Estimated by a model fitted to DFT

formula; functional; remark; work of interfacial separation [J/m2]
P4/mmm MnIr(110) on Fm-3m Co2FeAl(111); ML-r2SCAN+rVV10; -; 4.6
orthorhombic Nb5B6 (010)/cubic GaN (110) interface; ML-r2SCAN+rVV10; this method failed a lab check: work of separation; 3.7
hexagonal Sc5Si3 (0001)/hexagonal Cd (0001) interface; ML-r2SCAN+rVV10; -; 2
cubic Laves phase ZrW2 (110)/cubic Laves phase YPt2 (110) interface; ML-r2SCAN+rVV10; -; 5